Machine-learning estimates for possibly hypothetical materials (not calculations).

We ran ML-r2SCAN+rVV10 on MgZrS3 (space group P21/m) (at 300 K) and found that its isotopically pure lattice thermal conductivity is 4.0 W/(m K).
When an indium substitutional on gallium (InGa) in ordered Ga0.75Al0.25N (space group Cm) is calculated with an ML model of the study of a defect (r2SCAN, against HSE06's band edges) (remark: further charges may be stable), the defect's formation energy in mid-gap, under the growth that favours it is 1.06 eV.
When R-3m HgIn(11-20) on P4mm PbTiO3(100) is calculated with ML-r2SCAN+rVV10 (remark: this method failed a lab check), the work of separation is 0.69 J/m².
When RbCl(100) (Fm-3m) on top of AcOCl(001) (P4/nmm) is calculated with ML-r2SCAN+rVV10 with HSE06 band edges, the valence offset (film less substrate) is -0.40 eV.